Predictions of a model fitted to DFT for materials that may not exist

La2ScAlO6 in P21/c, Mg on La's site / ML-HSE06 hybrid DFT (remark: further charges may be stable) / E(0/-1) - E_VBM: 0.5 eV
Ba2CuTa3O10 in P4/mmm, potassium-for-barium substitution / ML-HSE06 hybrid DFT (remark: further charges may be stable) / E(0/-1) - E_VBM: 0.2 eV
Ag2Ti4O9 in C2/m, oxygen vacancy / ML-r2SCAN with HSE06 band edges (remark: further charges may be stable) / E(0/-1) - E_VBM: 2.5 eV
Fr2Mo2O7 in P-1, iron-for-molybdenum substitution / ML-DD-RSH-CAM (remark: further charges may be stable) / E(0/-1) - E_VBM: 3.4 eV
CsOsF8 in P4/nmm, Cs vacancy / ML-DD-RSH-CAM (remark: further charges may be stable) / E(0/-1) - E_VBM: 3.0 eV
aluminum phosphide in F-43m, titanium-for-aluminum substitution / ML-DD-RSH-CAM (remark: further charges may be stable) / E(0/-1) - E_VBM: 2.2 eV
PbTe in Fm-3m, Tl on Pb's site / ML-HSE06 hybrid DFT (remark: further charges may be stable) / E(0/-1) - E_VBM: 0.0 eV
ZnSnP14 in Pnma, sulfur-for-phosphorus substitution / ML-HSE06 hybrid DFT (remark: further charges may be stable) / E(0/-1) - E_VBM: 1.6 eV
ordered In0.5Al0.5As in I-42d, barium-for-indium substitution / ML-r2SCAN+rVV10 with HSE06 band edges (remark: further charges may be stable) / E(0/-1) - E_VBM: 0.3 eV
MgZnMo2N4 in R3m, Li on Zn's site / ML-HSE06 hybrid DFT (remark: further charges may be stable) / E(0/-1) - E_VBM: 0.0 eV
double perovskite Ca2ScSbO6, zirconium-for-scandium substitution / ML-r2SCAN with HSE06 band edges (remark: further charges may be stable) / E(0/-1) - E_VBM: 5.1 eV
Ba2LaInO5 in Cmc21, lanthanum vacancy / ML-HSE06 hybrid DFT (remark: further charges may be stable) / E(0/-1) - E_VBM: 1.2 eV
Ca5MgO6 in C2/m, nitrogen-for-oxygen substitution / ML-r2SCAN with HSE06 band edges (remark: further charges may be stable) / E(0/-1) - E_VBM: 2.5 eV
ordered Ga0.75Al0.25P in I-42m, manganese-for-gallium substitution / ML-r2SCAN with HSE06 band edges (remark: further charges may be stable) / E(0/-1) - E_VBM: 0.6 eV
CaHf2SnS6 in Pmc21, sulfur-on-hafnium antisite defect / ML-r2SCAN with HSE06 band edges (remark: further charges may be stable) / E(0/-1) - E_VBM: 0.7 eV
MgInO2 in Cmmm, cobalt-for-magnesium substitution / ML-HSE06 hybrid DFT (remark: further charges may be stable) / E(0/-1) - E_VBM: 2.0 eV
Cu2Si2O5 in P21/c, copper self-interstitial / ML-HSE06 hybrid DFT (remark: further charges may be stable) / E(0/-1) - E_VBM: 2.7 eV
Dy2O3 in C2/m, Mg on Dy's site / ML-r2SCAN with HSE06 band edges (remark: further charges may be stable; 4f levels left out) / E(0/-1) - E_VBM: 0.9 eV
CdSbS2Cl in Pnma, indium-for-cadmium substitution / ML-HSE06 hybrid DFT (remark: further charges may be stable) / E(0/-1) - E_VBM: 1.9 eV
palladium selenite in P21/m, nitrogen-for-oxygen substitution / ML-DD-RSH-CAM (remark: further charges may be stable) / E(0/-1) - E_VBM: 2.5 eV
Na3Mg3Sc3Te2Se6S in P1, chromium-for-scandium substitution / ML-HSE06 hybrid DFT (remark: further charges may be stable) / E(0/-1) - E_VBM: 0.9 eV
BaLa2O4 in Fd-3m, nitrogen-for-oxygen substitution / ML-r2SCAN with HSE06 band edges (remark: further charges may be stable) / E(0/-1) - E_VBM: 2.3 eV
Hf2RuPdBi2 in I-42d, gallium-for-bismuth substitution / ML-r2SCAN with HSE06 band edges (remark: further charges may be stable) / E(0/-1) - E_VBM: 0.0 eV
zinc germanium phosphide in I-42d, phosphorus self-interstitial / ML-r2SCAN with HSE06 band edges (remark: further charges may be stable) / E(0/-1) - E_VBM: 1.2 eV
AgCdInSe3 in Cm, tin-for-indium substitution / ML-DD-RSH-CAM (remark: further charges may be stable) / E(0/-1) - E_VBM: 1.3 eV
Li2SrCr2Se5 in P-1, chromium-on-selenium antisite defect / ML-r2SCAN with HSE06 band edges (remark: further charges may be stable) / E(0/-1) - E_VBM: 1.2 eV
Ba18Ge3Te16O8 in R3c, strontium-for-barium substitution / ML-r2SCAN with HSE06 band edges (remark: further charges may be stable) / E(0/-1) - E_VBM: 2.1 eV
Mg3CdTe4 in P-4m2, Li on Mg's site / ML-r2SCAN+rVV10 with HSE06 band edges (remark: further charges may be stable) / E(0/-1) - E_VBM: 0.5 eV
magnesium sulfide in Fm-3m, phosphorus-for-sulfur substitution / ML-HSE06 hybrid DFT (remark: further charges may be stable) / E(0/-1) - E_VBM: 1.3 eV
ordered Sc0.25Al0.75N in Cm, magnesium-for-scandium substitution / ML-r2SCAN with HSE06 band edges (remark: further charges may be stable) / E(0/-1) - E_VBM: 1.1 eV
LiNbO3-type magnesium metastannate, lithium-for-magnesium substitution / ML-HSE06 hybrid DFT (remark: further charges may be stable) / E(0/-1) - E_VBM: 0.9 eV
SrMnHf2S6 in P21/m, Sr vacancy / ML-HSE06 hybrid DFT (remark: further charges may be stable) / E(0/-1) - E_VBM: 0.3 eV